Estimates for ideal, clean interfaces

## Ga (010)/Nb$_{2}$O$_{5}$ (100) stack
ML-r2SCAN+rVV10 results
remark: this method failed a lab check: a work of adhesion's change between two substrates
work of separation: 0.74 J m⁻²

## film of cubic TaN (100) on cubic V$_{3}$Si (100)
ML-r2SCAN+rVV10 results
work of separation: 3.25 J m⁻²

## film of bcc W (110) on NiAs-type RhTe (10-11)
ML-r2SCAN+rVV10 results
work of separation: 3.76 J m⁻²

## Pbcn V2C(111) on P212121 Rb2S5(001)
ML-r2SCAN+rVV10 results
remark: this method failed a lab check: work of separation
work of separation: 3.82 J m⁻²

## film of orthorhombic BaPd (111) on orthorhombic FeSe$_{2}$ (001)
ML-r2SCAN+rVV10 results
remark: this method failed a lab check: work of separation
work of separation: 1.4 J m⁻²

## film of cubic Pd$_{3}$Sn (110) on cubic AgCl (100)
ML-r2SCAN+rVV10 results
remark: this method failed a lab check: work of separation
work of separation: 1.6 J m⁻²

## film of rock-salt LiF (100) on chalcopyrite CuBS$_{2}$ (110)
ML-r2SCAN+rVV10 results
work of separation: 0.23 J m⁻²

## Cmc21 BaMgF4(010) on Fm-3m PbS(110)
ML-r2SCAN+rVV10 results
work of separation: 0.61 J m⁻²